Compound, Space group, Functional, E_f [eV/atom]
Ir₄Ge₃, "I4̄3d, cubic", ML-DFT-r2SCAN, 0.03
Al₂GaFe, "P4/mmm, tetragonal", ML-DFT-r2SCAN, -0.10
Zn₃Au₂Ag₃, "Pmmm, orthorhombic", ML-DFT-r2SCAN, -0.10
Mo₃N₅, "P1̄, triclinic", ML-DFT-r2SCAN, -0.40
Sm₃Li₄SbH₁₆, "P2, monoclinic", ML-DFT-r2SCAN, -0.49
In₂Cd₄LiNaTe₈, "Pm, monoclinic", ML-DFT-HSE06, -0.64
In₈RhCa₂, "P4/mmm, tetragonal", ML-DFT-r2SCAN, -0.45
CoIr4Zn2In, P4/mmm, ML-DFT-r2SCAN, -0.11
AlZn₂Ag₂, "Cmmm, orthorhombic", ML-DFT-r2SCAN, 0.01
Hf2Ir5AlB2, Pmmm, ML-DFT-r2SCAN, -0.87
Cs3UF7, Cm, ML-r2SCAN+U, -3.51
Ti₄PrSrBaRbO₁₂, "Amm2, orthorhombic", ML-DFT-HSE06, -3.20